Machine-learning estimates, not calculations

Q: What does ML-predicted hybrid DFT (HSE06) give for C on Ga's site next to S on O's site in beta-Ga2O3 in C2/m (remark: shallow levels aren't counted)?
A: The E_CBM - E(3+/+) is 2.7 eV.

Task: estimate the ML-estimated hybrid DFT (HSE06) result for a complex of silver at the zinc position and tellurium at the oxygen position (AgZn–TeO) in wurtzite ZnO (remark: shallow levels aren't counted).
Answer: E(3+/+) - E_VBM 0.36 eV

Task: estimate the ML-hybrid DFT (HSE06) result for a complex of tin at the titanium position and yttrium at the titanium position (SnTi–YTi) in rutile TiO₂ in P4₂/mnm.
Answer: Eb (isolated defects minus complex) for neutral defects -0.06 eV

Task: estimate the surrogate hybrid DFT (HSE06) result for Pt migration by the interstitial mechanism in YF3 in Pnma (orthorhombic, charge 0).
Answer: migration barrier 1.17 eV

Q: What does surrogate hybrid DFT (HSE06) give for Hf migration by the interstitial mechanism in GaAs in F-43m (zinc-blende, charge 0)?
A: The migration barrier is 1.64 eV.

Task: estimate the estimated hybrid DFT (HSE06) result for a complex of interstitial manganese and interstitial vanadium in diamond cubic Si in Fd3̄m (remark: shallow levels aren't counted).
Answer: E(2+/+) - E_VBM 0.49 eV

Task: estimate the estimated hybrid DFT (HSE06) result for Ge on Ga's site next to interstitial Li in wurtzite GaN in P63mc.
Answer: Eb (isolated defects minus complex) for Ge_Ga⁺ + Liᵢ⁺ + 2 e⁻ ⇌ (Ge_Ga-Liᵢ)⁰ -0.47 eV

Q: What does ML-hybrid DFT (HSE06) give for Mo on Al's site next to a vacancy of N in wurtzite AlN in P63mc (remark: shallow levels aren't counted)?
A: The E(+/0) - E_VBM is 3.09 eV.

Task: estimate the surrogate hybrid DFT (HSE06) result for tin hopping between interstitial positions in cuprite Cu₂O (doubly positive).
Answer: migration barrier 0.79 eV

Q: What does estimated hybrid DFT (HSE06) give for a complex of fluorine at the sulfur position and titanium at the zinc position (FS–TiZn) in zincblende ZnS in F4̄3m?
A: The Eb (isolated defects minus complex) for neutral defects is 0.88 eV.

Task: estimate the surrogate hybrid DFT (HSE06) result for a complex of fluorine at the oxygen position and indium at the hafnium position (FO–InHf) in HfSiO₄ in I4₁/amd (remark: shallow levels aren't counted).
Answer: E(0/2-) - E_VBM 5.73 eV

Task: estimate the ML-DFT (r2SCAN) result for In migration by the interstitial mechanism in ZrSiO4 in I41/amd (zircon-type, charge +1).
Answer: migration barrier 0.16 eV

Q: What does surrogate hybrid DFT (HSE06) give for C on Al's site next to interstitial Li in α-Al2O3 in R-3c (remark: shallow levels aren't counted)?
A: The E(2+/0) - E_VBM is 4.32 eV.

Q: What does ML-predicted hybrid DFT (HSE06) give for a complex of a ruthenium substitutional and interstitial hydrogen (Ru_C–Hᵢ) in C in Fd3̄m (remark: shallow levels aren't counted)?
A: The E(0/-) - E_VBM is 4.39 eV.

Q: What does ML-predicted hybrid DFT (HSE06) give for a complex of germanium at the cadmium position and a missing cadmium atom (GeCd–VCd) in sphalerite-type CdTe?
A: The Eb (isolated defects minus complex) for Ge_Cd²⁺ + V_Cd²⁻ ⇌ (Ge_Cd-V_Cd)⁰ is 1.22 eV.

Task: estimate the ML-predicted hybrid DFT (HSE06) result for a complex of sodium at the zirconium position and yttrium at the zirconium position (NaZr–YZr) in monoclinic ZrO₂.
Answer: Eb (isolated defects minus complex) for neutral defects 1.43 eV